Predictions of a model fitted to DFT (not calculations).

## Ru(NH3)4(HSO3)2 (P21/c)
ML-r2SCAN+rVV10 results
hole eff. mass: 18.5 m0

## monoclinic Ag2Sc3LiK6P6 (C2/m)
ML-r2SCAN+rVV10 results
hole eff. mass: 1.14 m0

## rhombohedral SrRaCl4 (R-3m)
ML-r2SCAN+rVV10 results
hole eff. mass: 2.17 m0

## monoclinic ScCeCl6 (C2)
ML-r2SCAN+rVV10 results
hole eff. mass: 48 m0